Li3Nb2Mo (space group P21/m), (101) surface / ML-r2SCAN / vacuum work function 3.07 eV
FrMn2F6 (space group Fd-3m) / ML-HSE06 / estimated Eg 0.00 eV